Learned estimates of DFT results for possibly hypothetical materials (not first-principles results).

ML-r2SCAN meta-GGA predicts that In1 La8 Mg2 in C2/m has a spin-orbit-corrected cohesive energy E_coh of 3.4 eV atom⁻¹.
ML-r2SCAN meta-GGA predicts that ordered In0.5Ga0.5Au in Fm-3m has an ε_2 at 0.75 eV excluding the intraband (Drude) term of 45.
ML-r²SCAN+U gives F1 O7 U3 in Amm2 a splitting between the top valence band and the next same-spin band of 0.01 eV.
ML-r²SCAN+rVV10 gives Ba2CaCu2 in R-3m an ε_2 at 633 nm of 9.
ML-r²SCAN+rVV10 with HSE06 band edges gives the tetragonal BaO2(110)/cubic Be2C(111) heterojunction a conduction-band offset (film minus the substrate) of -1.0 eV.
ML-r2SCAN meta-GGA gives Ga2 Pd7 Sc3 in R-3m an ε_2 at 1 eV excluding the intraband (Drude) term of 37.
ML-r2SCAN meta-GGA gives Dy1 Pd1 Sb1 in Pnma a square root of the mean-square Fermi velocity of 3.2 ×10⁵ m/s.
ML-r²SCANh predicts that Ag2 Mo1 O5 in P-1 has a predicted smallest direct gap of 1.1 eV.
ML-r²SCAN+rVV10 gives Co2 La6 Pt1 in P-31m an ε_2 at 0.5 eV excluding the intraband (Drude) term of 62.
ML-HSE06 hybrid DFT gives NaSnTaSiO6 in F-43m a magnetization M of 0.00 μ_B/atom.
ML-r²SCAN+U predicts that ScV2(BO3)2 in Pnnm has an energetic preference for ferromagnetism over the lowest-lying alternative ordering of -108 meV per magnetic atom.
ML-r2SCAN meta-GGA predicts that Al1 Bi7 Mo6 Sc20 Si2 in P-1 has a speed of sound (longitudinal) of 4.8 km s⁻¹.
ML-r²SCAN+rVV10 shifted to the HSE06 gap gives Ca2AlTlSe4F2 in Cmcm a photon energy hν at the 1 per micron onset of direct absorption of 1.8 eV.
ML-r2SCAN meta-GGA gives Ga2 Ni2 S7 Se7 Y6 in P2_1/c a density of states effective mass of holes of 2.7 m₀.
ML-r²SCAN + spin-orbit coupling gives Pb4 Se16 Si1 Sn3 Sr4 in I4/mcm a linear-in-k valence-band spin-splitting parameter of 0.000 eV Å.
ML-r2SCAN meta-GGA gives S1 Sb1 Sc2 in R-3m an elastic tensor component C13 of 61 GPa.